Properties predicted by machine learning for possibly hypothetical materials:

| Formula | Space group | Case | Method | Remark | Charge-state transition level (0/+) under the CBM [eV] |
|---|---|---|---|---|---|
| Na8Pd4TeS7 | Cm | V on Pd's site | ML-DFT-HSE06 | further charges may be stable | 0.7 |